- GaAl2P3 (Cmc21), P vacancy: ML-r²SCAN with HSE06 band edges (remark: further charges may be stable) transition level above valence band (+1/0) 1.45 eV
- CaZrGeO₅ (P1̄), N on the O site (N(O)): ML-DD-RSH-CAM (remark: further charges may be stable) transition level above valence band (+1/0) 3.33 eV